Machine-learning estimates, not calculations

trigonal titanium disulfide (0001) with a fcc actinium(111) overlayer
functional: ML-estimated r2SCAN+rVV10
remark: this method failed a lab check: work of separation
ideal work of separation (W_sep): 2.24 J/m²

tetragonal pentatantalum trisilicide (110) with a cubic iridium(110) overlayer
functional: ML-estimated r2SCAN+rVV10
ideal work of separation (W_sep): 5.89 J/m²

P6/mmm FeSn(0001) on P63/mmc Ti3AlC2(0001)
functional: ML-estimated r2SCAN+rVV10
ideal work of separation (W_sep): 4.08 J/m²

Cmc21 WP2(111) on Pm-3m TiIr3(100)
functional: ML-estimated r2SCAN+rVV10
ideal work of separation (W_sep): 4.07 J/m²

Fd-3m SrPd2(111) on Pm-3m VTc(111)
functional: ML-estimated r2SCAN+rVV10
ideal work of separation (W_sep): 2.5 J/m²

orthorhombic platinum monogermanide (001) with a cubic ZrIr₃(100) overlayer
functional: ML-estimated r2SCAN+rVV10
ideal work of separation (W_sep): 4.07 J/m²

hexagonal tantalum disilicide (0001) with an orthorhombic Cu₃Sn(100) overlayer
functional: ML-estimated r2SCAN+rVV10
ideal work of separation (W_sep): 2.95 J/m²

CsCl-type YbIn(110) with a cubic zirconium dodecaboride (110) overlayer
functional: ML-estimated r2SCAN+rVV10
ideal work of separation (W_sep): 3.05 J/m²

P63/mmc Tm(0001) on Cmcm Pd3Te2(110)
functional: ML-estimated r2SCAN+rVV10
ideal work of separation (W_sep): 3.51 J/m²

silica(110) [I4̄2d] with an orthorhombic copper germanium telluride (010) overlayer
functional: ML-estimated r2SCAN+rVV10
remark: this method failed a lab check: work of separation
ideal work of separation (W_sep): 0.53 J/m²

δ-Ni₂Si(100) with a FeB-type zirconium monogermanide (010) overlayer
functional: ML-estimated r2SCAN+rVV10
ideal work of separation (W_sep): 3.65 J/m²

P4/nmm LaOF(100) on F-43m ZnTe(100)
functional: ML-estimated r2SCAN+rVV10
ideal work of separation (W_sep): 0.89 J/m²

rhombohedral RbTbS₂(101̄4) with a tetragonal barium tritelluride (101) overlayer
functional: ML-estimated r2SCAN+rVV10
ideal work of separation (W_sep): 0.54 J/m²

monoclinic zirconium triselenide (001) with a hexagonal Pt₂Ge(101̄0) overlayer
functional: ML-estimated r2SCAN+rVV10
remark: this method failed a lab check: work of separation
ideal work of separation (W_sep): 0.94 J/m²

P6/mmm MgB2(10-11) on Fm-3m Li3Sb(110)
functional: ML-estimated r2SCAN+rVV10
remark: this method failed a lab check: work of separation
ideal work of separation (W_sep): 1.14 J/m²

α-Ti₃SiC₂(0001) with a rhombohedral PdCoO₂(011̄5) overlayer
functional: ML-estimated r2SCAN+rVV10
ideal work of separation (W_sep): 5.12 J/m²